# Surrogate-model predictions (not simulated directly)

With ML-r2SCAN+rVV10, we obtain for a film of TiN(001) on scheelite-structured HfGeO<sub>4</sub>(001) (remark: this method failed a lab check) a work of separation of 1.15 J/m².
With ML-DFT-r2SCAN, we obtain for Hf5VGe4 (Cmcm) a formation energy of -0.71 eV per atom.